Learned estimates of DFT results:

When the Sb (0001)/CrB-structured YSi (111) interface is calculated with ML-r2SCAN+rVV10 (remark: this method failed a lab check), the work of separation is 0.9 J/m².